{"compound": "Ru3Pt on amorphous Al2O3 with 4.5 O/nm² between them", "method": "ML-DFT-r2SCAN", "remark": "a learned potential made the glass", "W_sep (unrelaxed) [J/m²]": 1.67}